| Formula | Space group | Functional | Result |
|---|---|---|---|
| LaAgCu6 | #65 | ML-DFT-r2SCAN | rms Fermi velocity 5.25 ×10⁵ m/s |
| Ca2TiGeO6 | #123 | ML-DFT-r2SCAN | cohesive energy 5.88 eV/atom |